Values estimated by a neural network for known or invented materials

## CHLiS2 in P-3m1
ML-r2SCAN + SOC results
valence-band spin-splitting coefficient α: 0.0000 eV Å

## Ag₂ZrTe₃ in C2/m, no. 12
ML-r2SCAN + SOC results
valence-band spin-splitting coefficient α: 0.0000 eV Å